{"compound": "GaTi₃Si₃O₁₂N", "space_group": "Pmm2, #25", "system": "temperature: 300", "method": "ML-r2SCAN", "mean lattice thermal conductivity with one isotope of each element at 300 K by the Boltzmann equation in r2SCAN [W/(m K)]": 9}
{"compound": "amorphous Be0.9Hf0.1O1.1 on 4H-SiC", "method": "ML-r2SCAN with hybrid band edges", "remark": "a learned potential made the glass; this method failed a lab check", "electron barrier [eV]": 1.8}
{"compound": "Ca4SnTeS7", "space_group": "P21/m", "system": "(100) surface, from the bulk band edges", "method": "ML-HSE06", "ionization energy [eV]": 5.0}
{"compound": "Fe₄Pd₅(314)", "space_group": "I4/mmm, #139", "method": "an ML model of the study of adsorption in HSE06 (starting from r2SCAN's structures)", "adsorption energy of H by HSE06 [eV]": -0.5}
{"compound": "Zn3Fe14O24", "space_group": "Imm2", "system": "(010) surface, from the bulk band edges", "method": "ML-r2SCAN", "ionization energy [eV]": 6.1}
{"compound": "C₂H₅S₂N", "space_group": "Cmc2₁, #36", "method": "ML-r2SCAN+rVV10", "mean electron mass [m_e]": 1.9}
{"compound": "manganese disilicide", "space_group": "P6₄22, #181", "system": "Si–Mn antisite pair, charge: 0", "method": "ML-r2SCAN", "energy to exchange two nearby atoms [eV]": 3.4}
{"compound": "Zr₂Rh contact on GaAs(110)", "method": "ML-r2SCAN with HSE06 band edges", "remark": "this method failed a lab check", "electron barrier [eV]": 0.5}
{"compound": "(Al₂O₃)₀.₃₆₃(MgO)₀.₅₁₉(La₂O₃)₀.₁₁₉ glass", "method": "ML-r2SCAN+rVV10", "remark": "a learned potential made the glass", "formation energy [eV/atom]": -3.2}
{"compound": "MoO₃(100) with a NiAl(110) overlayer", "method": "ML-r2SCAN+rVV10", "remark": "this method failed a lab check", "work of separation [J/m²]": 1.2}
{"compound": "RbMg₂Al₅Si₃O₁₆", "space_group": "P1, #1", "method": "ML-HSE06", "estimated band gap [eV]": 6.0}
{"compound": "F-43m InSb(100) on Ia-3 Dy2O3(110)", "method": "ML-r2SCAN+rVV10 with HSE06 band edges", "remark": "4f levels left out", "valence offset (film less substrate) [eV]": 3.2}
{"compound": "glassy 77ZnO–13SiO2–10SnO2 (mol%)", "method": "ML-r2SCAN", "remark": "a learned potential made the glass", "static dielectric constant": 12}
{"compound": "NaScP₂S₆", "space_group": "P3̄1c, #163", "method": "ML-GW (G0W0 from r2SCAN)", "estimated band gap [eV]": 4.2}
{"compound": "Cd₄BeSe₅", "space_group": "I4̄, #82", "system": "Al_{Be}", "method": "ML-r2SCAN+rVV10 with HSE06 band edges", "remark": "further charges may be stable", "transition level above valence band (+1/0) [eV]": 2.0}
{"compound": "tristrontium magnesium disilicate", "space_group": "P1̄, #2", "method": "ML-r2SCAN", "bulk modulus [GPa]": 102}